ML-r²SCAN predicts that As2TeS2 (C2/m) has a highest zone-center longitudinal optical phonon frequency of 341 cm^-1. ML-r²SCAN+U predicts that CrGa$_3$O$_6$ (Pc, no. 7) has a highest zone-center longitudinal optical phonon frequency of 741 cm^-1.